| Crystal | Method | Remark | Energy of formation ΔEf [eV atom⁻¹] |
|---|---|---|---|
| a-Nb–B (91 at.% Nb and 9 at.% B) | ML-r²SCAN | a learned potential made the glass | 0.1 |
| amorphous Fe61Co11B22C6 | ML-r²SCAN | a learned potential made the glass | 0.1 |
| amorphous Ge45Zr37Ti18 oxide | ML-r2SCAN+rVV10 | a learned potential made the glass | -2.7 |
| non-crystalline Si-Sc-Y-O-N (cation ratio Si:Sc:Y = 68:20:12, N/(N+O) = 0.32) | ML-r2SCAN+rVV10 | a learned potential made the glass | -2.6 |
| non-crystalline ZrTeScOx (Zr:Te:Sc = 64:26:10) | ML-r2SCAN+rVV10 | a learned potential made the glass | -3.0 |
| non-crystalline LaHfAlOx (La:Hf:Al = 58:24:18) | ML-r2SCAN+rVV10 | a learned potential made the glass | -3.7 |
| non-crystalline Ge–Sb–Te–S (17 at.% Ge, 36 at.% Sb, 33 at.% Te and 14 at.% S) | ML-r2SCAN+rVV10 | a learned potential made the glass | 0.0 |
| non-crystalline Si-Mg-O-N (cation ratio Si:Mg = 85:15, N/(N+O) = 0.39) | ML-r2SCAN+rVV10 | a learned potential made the glass | -2.1 |
| non-crystalline Ge–Sb–Te–Se (4 at.% Ge, 12 at.% Sb, 24 at.% Te and 60 at.% Se) | ML-r2SCAN+rVV10 | a learned potential made the glass | 0.0 |
| non-crystalline MgSiLiOx (Mg:Si:Li = 59:32:9) | ML-r2SCAN+rVV10 | a learned potential made the glass | -3.0 |
| amorphous Sb53Sc30Te17 | ML-r2SCAN+rVV10 | a learned potential made the glass | -0.4 |
| non-crystalline TiSiGaOx (Ti:Si:Ga = 65:26:9) | ML-r2SCAN+rVV10 | a learned potential made the glass | -3.1 |
| non-crystalline B-Al-Y-O-N (cation ratio B:Al:Y = 59:35:6, N/(N+O) = 0.23) | ML-r2SCAN+rVV10 | a learned potential made the glass | -2.4 |
| amorphous Si75Al17Ca8 oxide | ML-r2SCAN+rVV10 | a learned potential made the glass | -3.0 |
| a-Fe–Zr–P (65 at.% Fe, 17 at.% Zr and 18 at.% P) | ML-r²SCAN | a learned potential made the glass | -0.3 |
| non-crystalline Si-Zr-O-N (cation ratio Si:Zr = 59:41, N/(N+O) = 0.68) | ML-r2SCAN+rVV10 | a learned potential made the glass | -1.9 |
| non-crystalline SnYMgOx (Sn:Y:Mg = 53:25:22) | ML-r2SCAN+rVV10 | a learned potential made the glass | -2.5 |
| non-crystalline Y–C–N (61 at.% Y, 8 at.% C and 31 at.% N, mass density 2.618 g cm⁻³) | ML-r2SCAN+rVV10 | a learned potential made the glass | -1.0 |
| non-crystalline WGeZnInOx (W:Ge:Zn:In = 56:16:15:13) | ML-r2SCAN+rVV10 | a learned potential made the glass | -2.1 |
| non-crystalline As–Sb–Te (9 at.% As, 39 at.% Sb and 52 at.% Te) | ML-r2SCAN+rVV10 | a learned potential made the glass | 0.0 |
| amorphous N50Ni29Ba21 oxide | ML-r2SCAN+rVV10 | a learned potential made the glass | -1.7 |
| amorphous Ge30As26Se44 | ML-r2SCAN+rVV10 | a learned potential made the glass | -0.1 |
| non-crystalline Ge–Te–Se (36 at.% Ge, 34 at.% Te and 30 at.% Se) | ML-r2SCAN+rVV10 | a learned potential made the glass | -0.1 |
| non-crystalline InBaZrOx (In:Ba:Zr = 68:24:8) | ML-r2SCAN+rVV10 | a learned potential made the glass | -2.2 |